Surrogate-model predictions

Within ML-estimated r²SCAN+rVV10, In (101)/Ba$_3$Nb$_2$O$_8$ (01$\bar{1}$2) (remark: this method failed a lab check: work of separation) is found to have a work of separation (WoS) of 0.5 J/m^2.
Within ML-estimated r²SCAN+rVV10, Co$_2$AlSi$_2$ (11$\bar{2}$0)/ZrOS (110) (remark: this method failed a lab check: work of separation) is found to have a work of separation (WoS) of 1.37 J/m^2.
YAg (110)/CdAs$_2$O$_6$ (10$\bar{1}$0) was studied in ML-estimated r²SCAN+rVV10 (remark: this method failed a lab check: work of separation), where its work of separation (WoS) equals 4.34 J/m^2.
Within ML-estimated r²SCAN+rVV10, Zr$_3$O (0001)/V (100) is found to have a work of separation (WoS) of 4 J/m^2.